Values estimated by a neural network for known or invented materials (not simulated directly)

potassium selenate [Fddd] | ML-r2SCAN shifted to the HSE06 gap | direct absorption onset at α = 1 μm⁻¹ 6.7 eV
Mg2Ta2O7 [C2/m] | ML-r2SCAN shifted to the HSE06 gap | direct absorption onset at α = 1 μm⁻¹ 6.1 eV
Ac7Ta3Mo4O30 [C2/m] | ML-r2SCAN shifted to the HSE06 gap | direct absorption onset at α = 1 μm⁻¹ 4.6 eV
Ca3GdTe2Cl6 [P-1] | ML-r2SCAN+rVV10 shifted to the HSE06 gap | direct absorption onset at α = 1 μm⁻¹ 1.6 eV
PH15C3Se3O8 [C2] | ML-r2SCAN+rVV10 shifted to the HSE06 gap | direct absorption onset at α = 1 μm⁻¹ 4.3 eV
Cs6ICl5 [C2/m] | ML-r2SCAN+rVV10 shifted to the HSE06 gap | direct absorption onset at α = 1 μm⁻¹ 5.6 eV
Al7Ga8CoSe24 [P-3m1] | ML-r2SCAN+rVV10 shifted to the HSE06 gap | direct absorption onset at α = 1 μm⁻¹ 1.8 eV
C13H17ClO5Te [P21] | ML-r2SCAN+rVV10 shifted to the HSE06 gap | direct absorption onset at α = 1 μm⁻¹ 4.7 eV
AgAcP4N8 [P21] | ML-r2SCAN shifted to the HSE06 gap | direct absorption onset at α = 1 μm⁻¹ 4.9 eV
LiZrGe2O7 [P-1] | ML-r2SCAN shifted to the HSE06 gap | direct absorption onset at α = 1 μm⁻¹ 4.7 eV
Cu2InMn(P2O7)2 [P-1] | ML-r2SCAN+U shifted to the HSE06 gap | direct absorption onset at α = 1 μm⁻¹ 2.5 eV
Al3VSn3ClO4F17 [P-1] | ML-r2SCAN shifted to the HSE06 gap | direct absorption onset at α = 1 μm⁻¹ 3.8 eV